A fitted model's guesses for known or invented materials (not calculations):

We ran ML-r2SCAN+rVV10 with HSE06 band edges on Cu3Au(111) on NaCl(001) (rock salt type) and found that its n-type SBH is 3.2 eV.

We ran ML-r2SCAN+rVV10 on monolayer α-In2Se3 (tetrahedral In down) on Sc(0001) and found that its Wad (unrelaxed) is 6.2 J/m^2.

When the (010) surface of NTi2Nb4Mo in C2/m is calculated with ML-r2SCAN meta-GGA, the work function Φ is 4.3 eV.

We ran ML-r2SCAN+rVV10 on monolayer PdSe2 on NbN(100) and found that its Wad (unrelaxed) is 2.6 J/m^2.

When orthorhombic MgH3O6 in Immm is calculated with ML-r2SCAN meta-GGA, the mean κ_lat at 300 K with no phonon–isotope scattering (r2SCAN phonon BTE) is 4 W m-1 K-1.

We ran ML-DD-RSH-CAM on Si at the Ga position in monoclinic ordered Ga0.75Al0.25N in Pm (remark: further charges may be stable) and found that its charge-state transition level (+/0) referenced to the VBM is 4.3 eV.

When Mg(0001) on NaTaO3(120) (orthorhombic perovskite structure) is calculated with ML-r2SCAN+rVV10 with HSE06 band edges, the n-type SBH is -0.3 eV.

When a neutral La vacancy in La2ZnPdO6 in P21/c (La-rich) is calculated with ML-r2SCAN meta-GGA, the formation enthalpy is 12.5 eV.